# Properties predicted by machine learning (not simulated directly)

Crystal & Space group & Functional & R2SCAN gap with the coupling [eV] \\
\hline
Rb$_{2}$PtTeSe & Imm2 & ML-r2SCAN + spin-orbit coupling & 1.1 \\
HgAlO(PO$_{4}$) & C2/c & ML-r2SCAN + spin-orbit coupling & 2.5 \\
Ta2Se9 & P-1 & ML-r2SCAN + spin-orbit coupling & 0.8 \\
C$_{8}$H$_{20}$ICrSO$_{3}$ & C2 & ML-r2SCAN + spin-orbit coupling & 2.6 \\